Surrogate-model predictions for possibly hypothetical materials (not simulated directly):

Task: estimate the ML-r2SCAN meta-GGA result for SrPd₂SnSb (P4/nmm, No. 129).
Answer: figure of merit ρ_0λ 14.2 ×10⁻¹⁶ Ω m²

Task: estimate the ML-r2SCAN meta-GGA result for Y₆CaP₃S₂ (C2/m, No. 12).
Answer: figure of merit ρ_0λ 25.8 ×10⁻¹⁶ Ω m²